Estimated by a model fitted to DFT

| compound | symmetry | system | method | migration barrier [eV] |
|---|---|---|---|---|
| monoclinic ZrO2 | - | migration of the Nb interstitial, +2 charge state | surrogate HSE06 | 2.62 |
| La2O3 | P-3m1 | Zr migration by the interstitial mechanism, hexagonal, charge +2 | ML-predicted r2SCAN | 1.62 |